Estimated by a model fitted to DFT

film of Fe3Al2Si4(010) on Hf3Si2(110) by ML-predicted r2SCAN+rVV10 -> work of separation 4.65 J m⁻²
film of Pt2Si(100) on SiSe2(110) by ML-predicted r2SCAN+rVV10 (remark: this method failed a lab check: work of separation) -> work of separation 0.44 J m⁻²
film of cubic TaN(100) on KAs(001) by ML-predicted r2SCAN+rVV10 (remark: this method failed a lab check: work of separation) -> work of separation 0.41 J m⁻²
P63/mmc Ti2GaN(0001) on Fm-3m KF(100) by ML-predicted r2SCAN+rVV10 (remark: this method failed a lab check: work of separation) -> work of separation 0.34 J m⁻²
Y(0001) on SiC(10−10) (4H structure) by ML-predicted r2SCAN+rVV10 (remark: this method failed its lab check) -> work of separation 3.68 J m⁻²
film of ZrN(100) on YCuS2(100) by ML-predicted r2SCAN+rVV10 (remark: this method failed a lab check: work of separation) -> work of separation 0.98 J m⁻²
P63/mcm Ta5N6(0001) on P212121 GeF2(101) by ML-predicted r2SCAN+rVV10 (remark: this method failed a lab check: work of separation) -> work of separation 2.44 J m⁻²
P4/mmm TiAl(110) on Fd-3m TiW(100) [bcc (100)] by ML-predicted r2SCAN+rVV10 -> work of separation 3.32 J m⁻²
I41/a BaMoO4(001) on I-42d ZnSiAs2(100) by ML-predicted r2SCAN+rVV10 -> work of separation 0.35 J m⁻²
Cu(111)/In2O3(11−20) (corundum type) by ML-predicted r2SCAN+rVV10 (remark: this method failed a lab check: a work of adhesion's change between two substrates) -> work of separation 1.5 J m⁻²
film of CuAu3(110) on TiAl(101) by ML-predicted r2SCAN+rVV10 -> work of separation 3.23 J m⁻²
Re(0001)/TaN-terminated ε-Fe2N-structured Ta2N(10−11) by ML-predicted r2SCAN+rVV10 (remark: this method has passed no lab check, and failed one on pairs that react) -> work of separation 3.67 J m⁻²
Pd(001) on MgWO4(−111) (wolframite structure) by ML-predicted r2SCAN+rVV10 (remark: this method failed a lab check: a work of adhesion's change between two substrates) -> work of separation 0.94 J m⁻²
film of BaNbO3(111) on CsAgO(101) by ML-predicted r2SCAN+rVV10 (remark: this method failed a lab check: work of separation) -> work of separation 0.9 J m⁻²
film of TaC(100) on Y3Al5O12(100) by ML-predicted r2SCAN+rVV10 (remark: this method failed a lab check: work of separation) -> work of separation 1.05 J m⁻²
Co(0001) on ZrSi(210) (FeB structure) by ML-predicted r2SCAN+rVV10 (remark: this method has passed no lab check, and failed one on pairs that react) -> work of separation 3.61 J m⁻²
Pb(111)/TiAl-terminated antiperovskite-structured Ti3AlN(001) by ML-predicted r2SCAN+rVV10 (remark: this method has passed no lab check, and failed one on pairs that react) -> work of separation 1.64 J m⁻²
film of ThOTe(001) on AlInP2(100) [zincblende (110)] by ML-predicted r2SCAN+rVV10 -> work of separation 0.28 J m⁻²
film of TaP(001) on ZrGeO4(001) by ML-predicted r2SCAN+rVV10 (remark: this method failed a lab check: work of separation) -> work of separation 3.28 J m⁻²
film of Sm2O2Te(103) on Bi2O2Se(103) by ML-predicted r2SCAN+rVV10 -> work of separation 1.38 J m⁻²
film of Zr(10-10) on Mn2Au(110) by ML-predicted r2SCAN+rVV10 -> work of separation 3.2 J m⁻²
film of NbIr(100) on MgAl2O4(100) by ML-predicted r2SCAN+rVV10 (remark: this method failed a lab check: work of separation) -> work of separation 2.56 J m⁻²
film of ZrGeTe4(010) on Sr3Ti2O7(001) by ML-predicted r2SCAN+rVV10 -> work of separation 0.27 J m⁻²
Sc(0001)/rhenium trioxide-structured ReO3(110) by ML-predicted r2SCAN+rVV10 (remark: this method has passed no lab check, and failed one on pairs that react) -> work of separation 4.08 J m⁻²